Estimated by a model fitted to DFT

Formula	Symmetry	System	Method	Remark	Result
rhombohedral perovskite LaAlO3	-	single Li atom replacing Al and F on the O sublattice side by side	estimated HSE06	shallow levels aren't counted	0/-1 ionization level above the VBM 0.79 eV
4H-SiC	-	one Ti atom in place of a host Si atom paired with one C atom in an interstitial position at nearest-neighbour distance	surrogate HSE06	shallow levels aren't counted	energy of the 0/-1 transition above the valence band top 2.22 eV
tetragonal SrTiO3	I4/mcm	Ge_Sr substitutional defect with La occupying one Sr site as its nearest neighbour	ML-predicted HSE06	shallow levels aren't counted	ε(+3/+1) − E_V 2.28 eV
wurtzite AlN	-	Ca_Al-N_i pair	ML-estimated HSE06	shallow levels aren't counted	(+2/+1) level measured from the valence band maximum 1.05 eV
zinc-blende ZnTe	-	nearest-neighbor pair of a Cu_i interstitial and a S_Te substitution	ML-predicted HSE06	shallow levels aren't counted	E(+1/-1) − E_VBM 1.9 eV
fluorite CeO2	-	nearest-neighbor pair of interstitial Co and a vacant O site	ML-predicted HSE06	shallow levels aren't counted	ε(+2/+1) − E_V 2.67 eV
zinc-blende GaAs	-	interstitial Co beside a C_i interstitial	surrogate HSE06	shallow levels aren't counted	+1/0 charge-state transition energy above the VBM 0.71 eV
monoclinic ZrO2	-	Ag substituting for Zr paired with a vacant O site	surrogate HSE06	shallow levels aren't counted	energy of the 0/-1 transition above the valence band top 1.54 eV
wurtzite BeO	-	W on Be's site next to interstitial Li	ML-HSE06	shallow levels aren't counted	location of ε(+2/+1) above the valence band edge 4.92 eV
monoclinic HfO2	-	Ta_Hf-Cu_i pair	surrogate HSE06	shallow levels aren't counted	transition level above valence band (+3/+2) 2.09 eV
alpha-quartz GeO2	P3121	S on the O sublattice and an empty O lattice site on neighbouring sites	ML-predicted HSE06	shallow levels aren't counted	+3/+2 level relative to the VBM 0.28 eV
diamond	-	F_i defect and substitutional Si on the C site side by side	ML-predicted HSE06	shallow levels aren't counted	ε(0/-1) above the valence band maximum 0.77 eV
α-Al2O3	-	Ti-on-Al substitution immediately neighbouring As occupying one Al site	ML-HSE06	shallow levels aren't counted	ε(0/-2) above the valence band maximum 5.88 eV
h-BN	-	Se replacing a N atom next to a Cl atom at an interstitial site	ML-estimated HSE06	shallow levels aren't counted	location of ε(+1/0) above the valence band edge 1.99 eV
orthorhombic Si2N2O	-	single N atom replacing O in the first coordination shell of the As-on-N substitution	ML-HSE06	shallow levels aren't counted	+3/+2 level relative to the VBM 0.13 eV
MgO	Fm-3m	Nb_Mg substitutional defect as a nearest neighbour of one F atom in an interstitial position	ML-estimated HSE06	shallow levels aren't counted	ε(0/-1) referenced to the valence band edge 5.79 eV
zinc-blende ZnS	F-43m	Ag on Zn's site next to interstitial O	surrogate HSE06	shallow levels aren't counted	energy of the -1/-3 transition above the valence band top 2.43 eV
cubic BAs	-	F occupying one As site in the first coordination shell of the H_i defect	estimated HSE06	shallow levels aren't counted	+1/0 ionization level above the VBM 1.04 eV
α-quartz SiO2	-	Sc on the Si sublattice next to N occupying one O site	surrogate HSE06	shallow levels aren't counted	+1/0 thermodynamic level (from VBM) 1.73 eV
wurtzite GaN	-	Ta on the Ga sublattice paired with substitutional Sc on the Ga site at nearest-neighbour distance	ML-estimated HSE06	shallow levels aren't counted	location of ε(+1/0) above the valence band edge 2.97 eV
beta-Si3N4	-	Sr_Si-Cr_i pair	ML-HSE06	shallow levels aren't counted	-1/-2 level relative to the VBM 4.86 eV
bixbyite In2O3	-	Si_In substitution beside Li on the In site	ML-HSE06	shallow levels aren't counted	E(+2/+1) − E_VBM 0.47 eV
cubic Y2O3	Ia-3	tin replacing an yttrium atom beside a nitrogen atom occupying an oxygen site	ML-predicted HSE06	shallow levels aren't counted	+1/0 ionization level above the VBM 2 eV
Cu2O	Pn-3m	Sr_Cu-Cl_i complex	ML-predicted HSE06	shallow levels aren't counted	ε(+2/+1) above the valence band maximum 0.16 eV